At the ML-r2SCAN level, Pd₃Bi₄InTl₃ (P2₁) shows an ω_p of 3.1 eV. According to ML-r²SCAN+rVV10, Ra12Lu2Bi3As3O7 (C2/c) has a bulk modulus K of 39 GPa. According to ML-r²SCAN+rVV10, Al₂Te₃ (aluminium telluride) (P3m1) (for T = 300 K) has a monoisotopic lattice thermal conductivity of 6 W/m·K. At the ML-r2SCAN level, Gd3Si5 on InAs(110) shows an interfacial energy per unit area (γ_int) of -0.1 J m-2.